Q: What does ML-r2SCAN give for hexagonal TcReC (P6_3mc, no. 186)?
A: The predicted band gap is 0.00 eV.

Task: estimate the ML-r2SCAN+D4 result for CClF3 (Cmc21).
Answer: predicted band gap 7.09 eV

Q: What does ML-r2SCAN give for Ca2CoAs2 (Ibam)?
A: The predicted band gap is 0.35 eV.

Task: estimate the ML-r2SCAN+U result for tetragonal Co6CdSrF16 (I422, no. 97).
Answer: predicted band gap 3.89 eV

Task: estimate the ML-r2SCAN result for triclinic InMg3Y4BaSi3 (P1, no. 1).
Answer: predicted band gap 0.00 eV

Task: estimate the ML-r2SCAN+rVV10 result for triclinic Ba9Hg6Te2Pt3S10 (P-1, no. 2).
Answer: predicted band gap 1.27 eV

Task: estimate the ML-r2SCAN+U result for triclinic MoCo4ScBaO10 (P-1, no. 2).
Answer: predicted band gap 1.59 eV

Q: What does ML-r2SCAN give for Ge5C19P12 (P-62m)?
A: The predicted band gap is 0.69 eV.

Q: What does ML-r2SCAN give for monoclinic Au7Pt3 (C2/m, no. 12)?
A: The predicted band gap is 0.00 eV.

Task: estimate the ML-r2SCAN result for monoclinic MnNbLaBi5O15 (Cc, no. 9).
Answer: predicted band gap 0.55 eV

Q: What does ML-r2SCAN give for AgHgGaS3 (Cc)?
A: The predicted band gap is 0.84 eV.

Task: estimate the ML-r2SCAN+rVV10 result for InSnP2 (R3m).
Answer: predicted band gap 0.00 eV